Estimated by a model fitted to DFT

Calculations on P63/mcm Hf5Si3(0001) on Fm-3m Ir(111) with ML-estimated r²SCAN+rVV10 yield an ideal work of separation of 5.19 J/m².
With ML-estimated r²SCAN+rVV10, we obtain for orthorhombic ZrGe2 (001) on top of β-FeSi2 (110) (remark: this method failed a lab check: work of separation) an ideal work of separation of 2.26 J/m².
Calculations on cubic RbCl (110) on top of scheelite-type ZrGeO4 (112) with ML-estimated r²SCAN+rVV10 yield an ideal work of separation of 0.61 J/m².
With ML-estimated r²SCAN+rVV10, we obtain for Pm-3m YPd3(110) on Fm-3m TaC(100) an ideal work of separation of 2.53 J/m².
Calculations on fcc Ag (111) on top of orthorhombic LiC (101) with ML-estimated r²SCAN+rVV10 (remark: this method failed a lab check: work of separation) yield an ideal work of separation of 0.54 J/m².
Calculations on tetragonal Ta5Si3 (101) on top of cubic ZrO2 (111) with ML-estimated r²SCAN+rVV10 (remark: this method failed a lab check: work of separation) yield an ideal work of separation of 1.75 J/m².
Calculations on fcc Pt (100) on top of tetragonal AgLaOS (001) with ML-estimated r²SCAN+rVV10 (remark: this method failed a lab check: work of separation) yield an ideal work of separation of 2.3 J/m².
With ML-estimated r²SCAN+rVV10, we obtain for a film of Sn (100) on NaF (001) (remark: this method failed a lab check: a work of adhesion's change between two substrates) an ideal work of separation of 0.25 J/m².
With ML-estimated r²SCAN+rVV10, we obtain for hexagonal TaB2 (10-11) on top of B2 TiTc (111) an ideal work of separation of 4.22 J/m².
Calculations on orthorhombic Bi2GeO5 (100) on top of tetragonal ZnSiAs2 (100) with ML-estimated r²SCAN+rVV10 yield an ideal work of separation of 0.81 J/m².
With ML-estimated r²SCAN+rVV10, we obtain for cubic LaRu2 (110) on top of C15 NdPt2 (110) an ideal work of separation of 4 J/m².
With ML-estimated r²SCAN+rVV10, we obtain for cubic HoTl (110) on top of monoclinic Al2Ge2O7 (11-1) (remark: this method failed a lab check: work of separation) an ideal work of separation of 1.75 J/m².
With ML-estimated r²SCAN+rVV10, we obtain for orthorhombic IrSi (101) on top of cubic ZnSe (110) (remark: this method failed a lab check: work of separation) an ideal work of separation of 0.86 J/m².
Calculations on L10 MnPt (001) on top of rhombohedral NaErS2 (10-14) with ML-estimated r²SCAN+rVV10 (remark: this method failed a lab check: work of separation) yield an ideal work of separation of 1.76 J/m².
Calculations on CsCl-type TbZn (100) on top of hexagonal BN (0001) with ML-estimated r²SCAN+rVV10 (remark: this method failed a lab check: work of separation) yield an ideal work of separation of 0.9 J/m².
Calculations on Cu3Au(111) on Ti-ended Ti2SC(0001) (211 MAX structure) with ML-estimated r²SCAN+rVV10 (remark: this method has passed no lab check, and failed one on pairs that react) yield an ideal work of separation of 3.88 J/m².